# ML estimates (not first-principles results)

Formula, Functional, Remark, Result
In0.5625Al0.4375As/In0.1875Ga0.8125Sb on In0.5Al0.5As(001), ML-HSE06 with spin–orbit coupling, this method failed a lab check, ΔE_c (In₀.₁₈₇₅Ga₀.₈₁₂₅Sb relative to In₀.₅₆₂₅Al₀.₄₃₇₅As) 0.31 eV
In₀.₂₅Al₀.₃₇₅Ga₀.₃₇₅As/Zn₀.₁₂₅Cd₀.₈₇₅S₀.₆₂₅Se₀.₃₇₅ on CdS₀.₅₆₂₅Se₀.₄₃₇₅(110), ML-HSE06 with spin–orbit coupling, this method failed a lab check, ΔE_c (Zn₀.₁₂₅Cd₀.₈₇₅S₀.₆₂₅Se₀.₃₇₅ relative to In₀.₂₅Al₀.₃₇₅Ga₀.₃₇₅As) -0.23 eV
Al₀.₆₈₇₅In₀.₃₁₂₅P/AlP₀.₆₈₇₅As₀.₃₁₂₅ on In₀.₂₅Ga₀.₇₅P(001), ML-HSE06 with spin–orbit coupling, this method failed a lab check, ΔE_c (AlAs₀.₃₁₂₅P₀.₆₈₇₅ relative to In₀.₃₁₂₅Al₀.₆₈₇₅P) -0.15 eV
GaSb₀.₈₇₅As₀.₁₂₅/InAs on AlAs(001), ML-HSE06 with spin–orbit coupling, this method failed a lab check, ΔE_c (InAs relative to GaAs₀.₁₂₅Sb₀.₈₇₅) -0.77 eV
In₀.₂₅Ga₀.₇₅As₀.₅₆₂₅P₀.₄₃₇₅/AlSb₀.₁₂₅As₀.₈₇₅ on AlAs₀.₇₅Sb₀.₂₅(001), ML-HSE06 with spin–orbit coupling, this method failed a lab check, ΔE_c (AlAs₀.₈₇₅Sb₀.₁₂₅ relative to In₀.₂₅Ga₀.₇₅As₀.₅₆₂₅P₀.₄₃₇₅) 0.28 eV
In₀.₂₅Al₀.₇₅As₀.₄₃₇₅P₀.₅₆₂₅/Al₀.₆₂₅In₀.₃₇₅P on GaAs₀.₃₁₂₅P₀.₆₈₇₅(001), ML-HSE06 with spin–orbit coupling, this method failed a lab check, ΔE_c (In₀.₃₇₅Al₀.₆₂₅P relative to In₀.₂₅Al₀.₇₅As₀.₄₃₇₅P₀.₅₆₂₅) 0.02 eV
In₀.₈₇₅Ga₀.₁₂₅As₀.₇₅Sb₀.₂₅/Al₀.₉₃₇₅Ga₀.₀₆₂₅As₀.₃₇₅Sb₀.₆₂₅ on In₀.₈₇₅Al₀.₁₂₅As(001), ML-HSE06 with spin–orbit coupling, this method failed a lab check, ΔE_c (Al₀.₉₃₇₅Ga₀.₀₆₂₅As₀.₃₇₅Sb₀.₆₂₅ relative to In₀.₈₇₅Ga₀.₁₂₅As₀.₇₅Sb₀.₂₅) 1.07 eV
In₀.₁₂₅Al₀.₁₈₇₅Ga₀.₆₈₇₅N/Ga₀.₆₂₅Al₀.₃₇₅N on ZnO(0001), ML-HSE06 with spin–orbit coupling, this method failed a lab check, ΔE_c (Al₀.₃₇₅Ga₀.₆₂₅N relative to In₀.₁₂₅Al₀.₁₈₇₅Ga₀.₆₈₇₅N) 0.52 eV